ML-r2SCAN+rVV10 shifted to the HSE06 gap gives monoclinic Na3Dy2HoO6 (space group No. 12) an onset of direct absorption at 1 per μm of 5.98 eV.
ML-r2SCAN+U+rVV10 shifted to the HSE06 gap gives monoclinic KTlPuCl6 (space group No. 9) an onset of direct absorption at 1 per μm of 2.40 eV.
ML-r2SCAN shifted to the HSE06 gap predicts that monoclinic NbO(PO4) (space group No. 9) has an onset of direct absorption at 1 per μm of 4.84 eV.
ML-r2SCAN shifted to the HSE06 gap predicts that tetragonal VAg2WO12 (space group No. 115) has an onset of direct absorption at 1 per μm of 2.17 eV.
ML-r2SCAN+rVV10 shifted to the HSE06 gap predicts that rhombohedral Ca3Sc2Te2S4 (space group No. 166) has an onset of direct absorption at 1 per μm of 2.55 eV.
ML-r2SCAN shifted to the HSE06 gap gives hexagonal Ce3BeCrS7 (space group No. 173) an onset of direct absorption at 1 per μm of 2.17 eV.
ML-r2SCAN+rVV10 shifted to the HSE06 gap predicts that monoclinic Ag2NaLiCl4 (space group No. 10) has an onset of direct absorption at 1 per μm of 4.65 eV.
ML-r2SCAN+rVV10 shifted to the HSE06 gap gives monoclinic C6H6PdN3O4 (space group No. 14) an onset of direct absorption at 1 per μm of 3.53 eV.
ML-r2SCAN+rVV10 shifted to the HSE06 gap predicts that trigonal Ca2CdCl6 (space group No. 162) has an onset of direct absorption at 1 per μm of 5.84 eV.
ML-r2SCAN+rVV10 shifted to the HSE06 gap predicts that cubic Bi4As8O17 (space group No. 221) has an onset of direct absorption at 1 per μm of 3.98 eV.
ML-r2SCAN+U shifted to the HSE06 gap predicts that SrMnSnF6 (space group P3) has an onset of direct absorption at 1 per μm of 5.38 eV.
ML-r2SCAN shifted to the HSE06 gap predicts that tetragonal InSnSbO6 (space group No. 102) has an onset of direct absorption at 1 per μm of 3.57 eV.